Surrogate-model predictions

{"compound": "Imm2 Cu2SnTe3(121) on P42/mnm TaO2(100)", "method": "ML-predicted r2SCAN+rVV10", "work of separation per unit area [J/m2]": 0.8}
{"compound": "ZrSi(001) (Cmcm)/Co(111) (Fm3̄m) stack", "method": "ML-predicted r2SCAN+rVV10", "work of separation per unit area [J/m2]": 3.6}
{"compound": "BaPdS₂(110) (Cmcm)/YOF(0001) (R3̄m) stack", "method": "ML-predicted r2SCAN+rVV10", "work of separation per unit area [J/m2]": 0.3}
{"compound": "MoSe₂(0001) (P6₃/mmc)/Ar(100) (Fm3̄m) stack", "method": "ML-predicted r2SCAN+rVV10", "work of separation per unit area [J/m2]": 0.2}
{"compound": "Ti₂AlC(0001) (P6₃/mmc)/Sr₂Nb₅O₉(001) (P4/mmm) stack", "method": "ML-predicted r2SCAN+rVV10", "work of separation per unit area [J/m2]": 2.5}
{"compound": "Cs(111) (Im3̄m)/Sb₂Te(0001) (P3̄m1) stack", "method": "ML-predicted r2SCAN+rVV10", "work of separation per unit area [J/m2]": 0.7}
{"compound": "Li(110)/GaN(112̄0) interface", "method": "ML-predicted r2SCAN+rVV10", "remark": "this method failed its lab check", "interface separation energy [J/m2]": 1.8}
{"compound": "CoSn(101̄0) (P6/mmm)/NbSe₂(0001) (P6₃/mmc) stack", "method": "ML-predicted r2SCAN+rVV10", "work of separation per unit area [J/m2]": 1.3}
{"compound": "Fd-3m ZrMo2(111) on P4/mmm MnIr(101)", "method": "ML-predicted r2SCAN+rVV10", "work of separation per unit area [J/m2]": 4.9}
{"compound": "Al3Sc(111) on Y-ended YB2(0001) (aluminium diboride structure)", "method": "ML-predicted r2SCAN+rVV10", "remark": "this method has passed no lab check, and failed one on pairs that react", "interface separation energy [J/m2]": 2.3}
{"compound": "PrPt₂(110) (Fd3̄m)/Ti₂O(0001) (P3̄m1) stack", "method": "ML-predicted r2SCAN+rVV10", "work of separation per unit area [J/m2]": 4.1}
{"compound": "Co(111) (Fm3̄m)/TiAl(101) (P4/mmm) stack", "method": "ML-predicted r2SCAN+rVV10", "work of separation per unit area [J/m2]": 4.4}
{"compound": "Nb₅Ge₃(110) (I4/mcm)/Pb(100) (Fm3̄m) stack", "method": "ML-predicted r2SCAN+rVV10", "work of separation per unit area [J/m2]": 2.1}
{"compound": "SrSn₂As₂(0001) (R3̄m)/Ag₅SbS₄(110) (Cmc2₁) stack", "method": "ML-predicted r2SCAN+rVV10", "remark": "this method failed a lab check: work of separation", "work of separation per unit area [J/m2]": 0.4}
{"compound": "CuSe₂(010) (Pnnm)/MgNb₂O₆(100) (Pbcn) stack", "method": "ML-predicted r2SCAN+rVV10", "remark": "this method failed a lab check: work of separation", "work of separation per unit area [J/m2]": 0.5}
{"compound": "Im-3m V(111) on Cmcm HfSi2(001)", "method": "ML-predicted r2SCAN+rVV10", "work of separation per unit area [J/m2]": 4.2}